The following values are all machine-learning estimates of the named functional's results, rather than calculations or measurements. Some random noise has been added.

ML-estimated DFT-r2SCAN puts the relaxed separation energy per unit area for β-gallia-type Ga2O3(010) coated with Ni(001), with N at 6.5 atoms per nm² at the boundary (remark: not checked against measurements) at 0.9 J/m².
At the ML-estimated DFT-r2SCAN level, the relaxed interfacial work of separation for LiTaO3(10-10) coated with Cu(111), with 0.17 ML of Cl at the boundary (remark: not checked against measurements) is 0.3 J/m².
For an overlayer of In(101) on Ni2Si(210) with 8.1 Al atoms per square nanometre at the buried interface (remark: not checked against measurements), we find the ML-estimated DFT-r2SCAN relaxed work of separation to be 1.34 J/m².
Question: For an overlayer of Ag(111) on baddeleyite-type ZrO2(-111) with F impurities at 4.5e14 cm⁻² at the buried interface (remark: not checked against measurements), what is the interfacial work of separation in ML-estimated DFT-r2SCAN? Answer: 0.8 J/m².
Checked the ML-estimated DFT-r2SCAN relaxed work of separation for the interface between Au(001) and ScB2(10-11) containing Cl at 2.9 atoms per nm² (remark: not checked against measurements) and got about 1.3 J/m².
